Properties predicted by machine learning for real and hypothetical materials (not calculations)

Calculations on amorphous Zr57Ta31Ge12 with ML-r²SCAN (remark: a learned potential made the glass) yield a mass density of 9.24 g/cm3.

Calculations on amorphous Sc0.7Hf0.3O1.65 on InGaSb2 with ML-r2SCAN with hybrid band edges (remark: a learned potential made the glass; this method failed a lab check) yield a conduction band offset (insulator minus the semiconductor) of 2.95 eV.

Calculations on the (011) facet of BiInO3 (bismuth indate) [No. 26] with ML-r²SCAN yield a surface energy σ of 0.87 J/m².

With ML-r2SCAN with HSE06 band edges, we obtain for ScRe2 in contact with SiGe(110) (remark: this method failed a lab check) a Φ_Bn of 0.51 eV.

With ML-GW (G₀W₀@r2SCAN), we obtain for BFeBi [F-43m] an estimated bandgap energy of 0.16 eV.

Calculations on a Be dopant on an Al site in ordered Ga0.75Al0.25N [No. 6] with an ML model of the study of a defect (r2SCAN, against HSE06's band edges) (remark: further charges may be stable) yield a ΔH_f of the defect at E_F = E_VBM + E_g/2 in its most favorable growth limit of 1.23 eV.

Calculations on a β-Ga1.25Al0.75O3/β-In0.5Al0.5GaO3 heterostructure grown on β-AlGaO3(001) with an ML model of a dielectric-dependent hybrid with spin–orbit coupling (remark: this method failed a lab check) yield a CBM of the second layer relative to the first layer of -0.83 eV.

Calculations on the rutile-type IrO2(100)/hexagonal CdS(11-20) interface with ML-r2SCAN+rVV10 (remark: this method failed a lab check) yield a work of separation of 1.30 J/m².

With ML-GGA-PBEsol, we obtain for Na2Mn15Li2 [No. 166] a bulk modulus B_0 of 101 GPa.

With ML-r2SCAN+rVV10, we obtain for the cubic ScSb(100)/tetragonal SrAu2O4(112) interface (remark: this method failed a lab check) a work of separation of 2.93 J/m².

Calculations on Sn4H7NO6Pa2S2 [No. 2] with ML-r2SCAN+rVV10 yield a conduction-band effective mass of 12.9 m_0.

With ML-r2SCAN+rVV10, we obtain for amorphous In2O3–SiO2–Al2O3 (67.5 mol% In2O3, 29.1 mol% SiO2, 3.4 mol% Al2O3) (remark: a learned potential made the glass) a formation energy relative to the pure elements of -2.06 eV per atom.

With ML-r2SCAN with HSE06 band edges, we obtain for CaGe in contact with ZnO(0001) (remark: this method failed a lab check) a Φ_Bn of -0.69 eV.

With ML-r²SCAN, we obtain for a neutral missing Ta atom in HfTaN [No. 129] (Ta-rich regime) an E_f of 2.59 eV.

Calculations on RhIrSi [No. 11] with ML-r²SCAN yield an unscreened plasma frequency of 5.18 eV.

Calculations on La3NdScAl3Ge3Te9 [No. 164] with ML-r2SCAN+rVV10 yield an unscreened plasma frequency of 1.90 eV.